compound  theory  remark  electron barrier from the first layer into the second layer [eV]
InAsP (P content 62.5%)–CdS heterointerface, (001) orientation, at the in-plane lattice constant of GaAs  ML-HSE06 with spin–orbit coupling  this method failed a lab check  -0.2
InP0.5Sb0.5/GaAs0.1875Sb0.8125 on GaSb(001)  ML-HSE06 with spin–orbit coupling  this method failed a lab check  0.1
Ge–AlP heterointerface, (001) orientation, at the in-plane lattice constant of GaAs  ML-HSE06 with spin–orbit coupling  this method failed a lab check  -0.4
InP0.6875Sb0.3125/GaSb on GaAs(110)  ML-HSE06 with spin–orbit coupling  this method failed a lab check  0.4
Si0.375Ge0.5625Sn0.0625/Al0.9375Ga0.0625As on GaAs(001)  ML-HSE06 with spin–orbit coupling  this method failed a lab check  0.1
InP–In0.375Ga0.625As0.9375P0.0625 heterointerface, (001) orientation, at the in-plane lattice constant of InP  ML-HSE06 with spin–orbit coupling  this method failed a lab check  -0.3
GaAs0.6875Sb0.3125/InP0.875Sb0.125 on InP(001)  ML-HSE06 with spin–orbit coupling  this method failed a lab check  -0.1
Hg0.625Zn0.375S0.8125Te0.1875–Zn0.0625Cd0.625Mg0.3125S heterointerface, (110) orientation, at the in-plane lattice constant of Zn0.0625Cd0.9375S  ML-HSE06 with spin–orbit coupling  this method failed a lab check  0.8
Zn0.125Mg0.875S0.6875Se0.3125–GaSb heterointerface, (110) orientation, at the in-plane lattice constant of In0.6875Al0.3125Sb  ML-HSE06 with spin–orbit coupling  this method failed a lab check  0.0
InGaAs (In content 12.5%)–GaAs0.5625P0.3125Sb0.125 heterointerface, (001) orientation, at the in-plane lattice constant of InP  ML-HSE06 with spin–orbit coupling  this method failed a lab check  0.2
AlAs0.5625P0.25Sb0.1875–Ge heterointerface, (001) orientation, at the in-plane lattice constant of Si  ML-HSE06 with spin–orbit coupling  this method failed a lab check  0.4
InGaP (In content 18.75%)–InGaAs (In content 62.5%) heterointerface, (110) orientation, at the in-plane lattice constant of GaAs  ML-HSE06 with spin–orbit coupling  this method failed a lab check  -0.6